Within ML-DFT (r2SCAN), a-SiO₂/a-HfO₂ (oxide layer: 75% Ba + 25% Bi) (remark: a learned potential made the glass; this method failed a lab check; the HfO2 is largely crystalline) is found to have a threshold shift of -1.297 V.
a-SiO₂/a-HfO₂ (oxide layer: 75% Pr + 25% Yb) was studied in ML-DFT (r2SCAN) (remark: a learned potential made the glass; this method failed a lab check; the HfO2 is largely crystalline), where its threshold shift equals -0.533 V.
Within ML-DFT (r2SCAN), SiO₂/HfO₂ (amorphous, dipole layer: Rb oxide) (remark: a learned potential made the glass; this method failed a lab check; the HfO2 is largely crystalline) is found to have a threshold shift of -2.192 V.
Within ML-DFT (r2SCAN), a-SiO₂/a-HfO₂ (oxide layer: 75% Be + 25% Ra) (remark: a learned potential made the glass; this method failed a lab check; the HfO2 is largely crystalline) is found to have a threshold shift of -0.353 V.
a-SiO₂/a-HfO₂ (oxide layer: 50% In + 50% P) was studied in ML-DFT (r2SCAN) (remark: a learned potential made the glass; this method failed a lab check; the HfO2 is largely crystalline), where its threshold shift equals -0.257 V.
(Ac,Y)Ox-inserted amorphous SiO₂/HfO₂ at a cation dose of 3.6×10¹⁴ cm⁻² (50% Ac, 50% Y) was studied in ML-DFT (r2SCAN) (remark: a learned potential made the glass; this method failed a lab check; the HfO2 is largely crystalline), where its threshold shift equals -0.519 V.
a-SiO₂/a-HfO₂ (oxide layer: 50% B + 50% Yb) was studied in ML-DFT (r2SCAN) (remark: a learned potential made the glass; this method failed a lab check; the HfO2 is largely crystalline), where its threshold shift equals -0.196 V.
Within ML-DFT (r2SCAN), a-SiO₂/a-HfO₂ (oxide layer: 75% Ac + 25% B) (remark: a learned potential made the glass; this method failed a lab check; the HfO2 is largely crystalline) is found to have a threshold shift of -0.541 V.